ML-DFT (r2SCAN) gives Ba5Sc10Bi12S3 [Fm-3m, #225] a bulk resistivity at room temperature of 85 uOhm cm. ML-DFT (r2SCAN) predicts that Th5N4H8 [R-3m, #166] has a modulus of rigidity of 56 GPa. ML-DFT (r2SCAN) predicts that Rh3IrAl4 [Pmmm, #47] has a predicted band-gap energy of 0.00 eV. ML-DFT (r2SCAN) predicts that Ba6Ti17Sn4PdO50 [P-1, #2] has a bulk modulus B of 112 GPa. ML-r2SCAN+rVV10 with HSE06 band edges predicts that I-42m Cu2CdSnS4(103) on F-43m ZnTe(110) has a valence-band offset (Cu2CdSnS4 minus ZnTe) of -0.25 eV. ML-r2SCAN+U gives CaLaPrMn9O17 [Cm, #8] a free-carrier plasma frequency of 1.87 eV. ML-r2SCAN+rVV10 with HSE06 band edges predicts that a Ti2GaN(0001) contact to CdTe(110) (remark: this method failed a lab check) has an n-type SBH of -0.17 eV. ML-DFT (r2SCAN) gives the (As_S + S_As) defect complex in RuAsS [P21/c, #14] (charge: 0) a swap energy ΔE_swap for two nearby atoms of 0.39 eV.